Crystal & Space group & Case & Functional & Result \\
\hline
Ni9 Ti2 Zr1 & #166 & - & ML-r2SCAN & vibrational contribution to the free energy at 600 K -116 meV per atom \\
Al2 Mn1 Zr6 & #189 & - & ML-r2SCAN & elastic constant C33 131 GPa \\
Mg1 N1 Nb2 & #63 & - & ML-r2SCAN & average interband ε₂ between 800 and 2500 nm 29.8 \\
Ag5 Ca9 Ga4 In3 Rh6 & #187 & - & ML-r2SCAN & Poisson's ratio ν 0.338 \\
Rb5Cr2W3F26 & P-1 & - & ML-r²SCAN+U & Debye temperature T_D 212 K \\
P-3m1 La2O3(0001) on Cmc21 BaZnF4(110) & - & - & ML-r²SCAN+rVV10 & interface dipole potential step ΔV -0.30 eV \\
Fe2 Na1 O8 Tl3 & #164 & - & ML-r²SCAN+U shifted to the HSE06 gap & long-wavelength Δn 0.139 \\
Ca1 O6 Te1 Zr1 & #15 & absolute temperature 300 K & ML-r2SCAN & median mean free path of heat carriers 27.4 nm \\